At the ML-r²SCAN level, LaSn3/diamond(001) shows an areal energy density of the interface of 4.02 J/m2.
At the ML-r²SCAN level, TiAl/diamond(111) shows an areal energy density of the interface of 2.36 J/m2.